Estimated by a model fitted to DFT

Zr₃AlN (010)/W₂C (101) junction | surrogate r2SCAN+rVV10 | work of separation per unit area 4.9 J/m²
cubic PbTiO₃ (100)/Ba₂PdF₆ (100) junction | surrogate r2SCAN+rVV10 | work of separation per unit area 1.5 J/m²
YbHg (110)/Mg₂Si (110) junction | surrogate r2SCAN+rVV10 (remark: this method failed a lab check: work of separation) | work of separation per unit area 1.6 J/m²
ZrS (001)/AcH₂ (111) junction | surrogate r2SCAN+rVV10 | work of separation per unit area 1 J/m²
YZn (110)/Ti₉Se₂ (100) junction | surrogate r2SCAN+rVV10 | work of separation per unit area 2.8 J/m²
Ti₆Ge₅ (011)/ZrAl₃ (101) junction | surrogate r2SCAN+rVV10 | work of separation per unit area 3 J/m²
I4/mmm TiGa3(001) on I4/mmm Sr2TiO4(001) | surrogate r2SCAN+rVV10 (remark: this method failed a lab check: work of separation) | work of separation per unit area 2.1 J/m²
Im-3m Na(111) on Fm-3m Cu(100) | surrogate r2SCAN+rVV10 | work of separation per unit area 1.2 J/m²
Ti₃O (0001)/ZrNi₃ (101̄0) junction | surrogate r2SCAN+rVV10 | work of separation per unit area 5.2 J/m²
Fd-3m Fe3O4(110) on P63/mmc Zr3Al3C5(0001) | surrogate r2SCAN+rVV10 | work of separation per unit area 2.7 J/m²
Ti (0001) in contact with Ca-terminated orthorhombic perovskite-type CaSnO₃ (010) | surrogate r2SCAN+rVV10 (remark: this method failed a lab check: a work of adhesion's change between two substrates) | interface separation energy 2.1 J/m²
R-3m KHoS2(10-11) on P-3m1 La2O2Se(0001) | surrogate r2SCAN+rVV10 | work of separation per unit area 0.5 J/m²
NaCl (110)/YCrO₃ (001) junction | surrogate r2SCAN+rVV10 | work of separation per unit area 1.2 J/m²
Li (100)/BaTe (100) junction | surrogate r2SCAN+rVV10 (remark: this method failed a lab check: work of separation) | work of separation per unit area 0.5 J/m²
ScPt (110)/KErTe₂ (101̄1) junction | surrogate r2SCAN+rVV10 (remark: this method failed a lab check: work of separation) | work of separation per unit area 0.8 J/m²
R-3m Bi(01-15) on P-3m1 CaCd2As2(0001) | surrogate r2SCAN+rVV10 (remark: this method failed a lab check: work of separation) | work of separation per unit area 0.5 J/m²
Zn (0001) in contact with α-MoB-type MoB (112) | surrogate r2SCAN+rVV10 (remark: this method has passed no lab check, and failed one on pairs that react) | interface separation energy 2.4 J/m²
Pt3Sn(111) on Sn-ended Ti2SnC(0001) (211 MAX structure) | surrogate r2SCAN+rVV10 (remark: this method has passed no lab check, and failed one on pairs that react) | interface separation energy 2.6 J/m²
cubic C (100)/SbI₃ (101̄1) junction | surrogate r2SCAN+rVV10 | work of separation per unit area 0.7 J/m²
Cu₁₅Si₄ (100)/MgAg (100) junction | surrogate r2SCAN+rVV10 | work of separation per unit area 2.4 J/m²
Pm-3m BaMoO3(111) on P6/mmm YSi2(10-10) | surrogate r2SCAN+rVV10 | work of separation per unit area 2.6 J/m²
Pd₃S (001)/DyH₂ (110) junction | surrogate r2SCAN+rVV10 | work of separation per unit area 3.1 J/m²
V₆Si₅ (011)/MnPd (110) junction | surrogate r2SCAN+rVV10 | work of separation per unit area 3.4 J/m²
C2/c SrAl4O7(100) on R3m InSe(0001) | surrogate r2SCAN+rVV10 | work of separation per unit area 0.3 J/m²